Estimated by a model fitted to DFT

{"compound": "NbN(10-11) [P-6m2] deposited on Cu2GeTe3(010) [Imm2]", "method": "ML-estimated r2SCAN+rVV10", "work per unit area to separate the interface into two free surfaces [J/m^2]": 2.09}
{"compound": "Ti-terminated PbTiO3(100)–TiAl(101) interface", "method": "ML-estimated r2SCAN+rVV10", "remark": "this method failed a lab check: a work of adhesion's change between two substrates", "reversible work per unit area to separate the interface into two free surfaces [J/m^2]": 2.16}
{"compound": "ZrTe3(10-1) [P21/m] deposited on Sb2AsS2(20-1) [C2/m]", "method": "ML-estimated r2SCAN+rVV10", "remark": "this method failed a lab check: work of separation", "work per unit area to separate the interface into two free surfaces [J/m^2]": 0.39}
{"compound": "Os(0001) [P63/mmc] deposited on Sr2PdO3(001) [Immm]", "method": "ML-estimated r2SCAN+rVV10", "remark": "this method failed a lab check: work of separation", "work per unit area to separate the interface into two free surfaces [J/m^2]": 0.91}
{"compound": "TaS2(0001) [P63/mmc] deposited on YPt3(100) [Pm-3m]", "method": "ML-estimated r2SCAN+rVV10", "work per unit area to separate the interface into two free surfaces [J/m^2]": 1.97}
{"compound": "Fm-3m Ir2P(111) on P63/mcm Hf5Ge3(0001)", "method": "ML-estimated r2SCAN+rVV10", "work per unit area to separate the interface into two free surfaces [J/m^2]": 4.4}
{"compound": "WB2(0001) [P63/mmc] deposited on Cu(110) [Fm-3m]", "method": "ML-estimated r2SCAN+rVV10", "work per unit area to separate the interface into two free surfaces [J/m^2]": 4.14}
{"compound": "Cmc21 Cs2Se3(110) on Cmcm BaPdS2(010)", "method": "ML-estimated r2SCAN+rVV10", "work per unit area to separate the interface into two free surfaces [J/m^2]": 0.44}
{"compound": "Hf3AlN(001) [Cmcm] deposited on MgO(100) [Fm-3m]", "method": "ML-estimated r2SCAN+rVV10", "remark": "this method failed a lab check: work of separation", "work per unit area to separate the interface into two free surfaces [J/m^2]": 0.87}
{"compound": "Fm-3m Cu(100) on Pm-3m Sr3SnO(110)", "method": "ML-estimated r2SCAN+rVV10", "work per unit area to separate the interface into two free surfaces [J/m^2]": 1.17}
{"compound": "CuAu(110) [P4/mmm] deposited on Ag2BaSnS4(100) [I222]", "method": "ML-estimated r2SCAN+rVV10", "remark": "this method failed a lab check: work of separation", "work per unit area to separate the interface into two free surfaces [J/m^2]": 1.15}
{"compound": "CaPtO3(010) [Cmcm] deposited on TeO2(100) [P41212]", "method": "ML-estimated r2SCAN+rVV10", "work per unit area to separate the interface into two free surfaces [J/m^2]": 2.32}
{"compound": "Ir3Si4(100) [Pnma] deposited on Th2N2Te(101) [I4/mmm]", "method": "ML-estimated r2SCAN+rVV10", "remark": "this method failed a lab check: work of separation", "work per unit area to separate the interface into two free surfaces [J/m^2]": 1.68}
{"compound": "KMgH3(100) [Pm-3m] deposited on KSnAs(10-10) [P63mc]", "method": "ML-estimated r2SCAN+rVV10", "work per unit area to separate the interface into two free surfaces [J/m^2]": 0.44}
{"compound": "BaMoO3(110) [Pm-3m] deposited on LaPd3(100) [Pm-3m]", "method": "ML-estimated r2SCAN+rVV10", "work per unit area to separate the interface into two free surfaces [J/m^2]": 1.51}
{"compound": "PtS(101) [P42/mmc] deposited on BaZrO3(110) [Pm-3m]", "method": "ML-estimated r2SCAN+rVV10", "work per unit area to separate the interface into two free surfaces [J/m^2]": 0.97}
{"compound": "P-6m2 ZrTe(11-20) on P-3m1 Sm2O2S(0001)", "method": "ML-estimated r2SCAN+rVV10", "remark": "this method failed a lab check: work of separation", "work per unit area to separate the interface into two free surfaces [J/m^2]": 1.5}
{"compound": "PtCoO2(01-12) [R-3m] deposited on Co(110) [Fm-3m]", "method": "ML-estimated r2SCAN+rVV10", "work per unit area to separate the interface into two free surfaces [J/m^2]": 2.87}
{"compound": "I41/amd YSi2(001) on Pbcn Rh2S3(100)", "method": "ML-estimated r2SCAN+rVV10", "remark": "this method failed a lab check: work of separation", "work per unit area to separate the interface into two free surfaces [J/m^2]": 1.82}
{"compound": "P63/mmc PtSn(10-10) on F-43m Li2AgSb(110)", "method": "ML-estimated r2SCAN+rVV10", "remark": "this method failed a lab check: work of separation", "work per unit area to separate the interface into two free surfaces [J/m^2]": 1.24}
{"compound": "Nb5Ge3(110) [I4/mcm] deposited on V2GaC(0001) [P63/mmc]", "method": "ML-estimated r2SCAN+rVV10", "work per unit area to separate the interface into two free surfaces [J/m^2]": 4.91}
{"compound": "Cd(0001) [P63/mmc] deposited on NaCl(100) [Fm-3m]", "method": "ML-estimated r2SCAN+rVV10", "remark": "this method failed a lab check: work of separation", "work per unit area to separate the interface into two free surfaces [J/m^2]": 0.28}
{"compound": "Ti(10-11) [P63/mmc] deposited on GeS(100) [Pnma]", "method": "ML-estimated r2SCAN+rVV10", "remark": "this method failed a lab check: work of separation", "work per unit area to separate the interface into two free surfaces [J/m^2]": 3.37}
{"compound": "CdS(110) [F-43m] deposited on CuGaSe2(101) [I-42d]", "method": "ML-estimated r2SCAN+rVV10", "work per unit area to separate the interface into two free surfaces [J/m^2]": 0.54}
{"compound": "SrPd5(0001) [P6/mmm] deposited on KAs(001) [P212121]", "method": "ML-estimated r2SCAN+rVV10", "remark": "this method failed a lab check: work of separation", "work per unit area to separate the interface into two free surfaces [J/m^2]": 1.55}
{"compound": "V3Si(100) [Pm-3n] deposited on Tm2O2S(0001) [P-3m1]", "method": "ML-estimated r2SCAN+rVV10", "remark": "this method failed a lab check: work of separation", "work per unit area to separate the interface into two free surfaces [J/m^2]": 2.29}
{"compound": "Pd(111) [Fm-3m] deposited on PdGa(111) [P213]", "method": "ML-estimated r2SCAN+rVV10", "work per unit area to separate the interface into two free surfaces [J/m^2]": 3.33}
{"compound": "AlSb(110) [F-43m] deposited on Ca3SnO(100) [Pm-3m]", "method": "ML-estimated r2SCAN+rVV10", "work per unit area to separate the interface into two free surfaces [J/m^2]": 0.9}
{"compound": "TiRu(110) [Pm-3m] deposited on Pd4S(001) [P-421c]", "method": "ML-estimated r2SCAN+rVV10", "work per unit area to separate the interface into two free surfaces [J/m^2]": 4.47}
{"compound": "P-3c1 Mg4Nb2O9(0001) on P63mc AlN(10-10)", "method": "ML-estimated r2SCAN+rVV10", "work per unit area to separate the interface into two free surfaces [J/m^2]": 1.97}
{"compound": "I4/mmm In(110) on P-6m2 WN(0001)", "method": "ML-estimated r2SCAN+rVV10", "work per unit area to separate the interface into two free surfaces [J/m^2]": 3.09}
{"compound": "ScGe(111) [Cmcm] deposited on GaP(110) [F-43m]", "method": "ML-estimated r2SCAN+rVV10", "remark": "this method failed a lab check: work of separation", "work per unit area to separate the interface into two free surfaces [J/m^2]": 1.22}